Estimated by a model fitted to DFT

| compound | theory | remark | W_sep [J/m^2] |
|---|---|---|---|
| antiperovskite Ti3AlN(110) on top of spinel ZnCr2O4(100) | estimated r2SCAN+rVV10 | this method failed a lab check: work of separation | 4.3 |
| cubic LaH2(110) on top of rock-salt MgO(100) | estimated r2SCAN+rVV10 | this method failed a lab check: work of separation | 0.68 |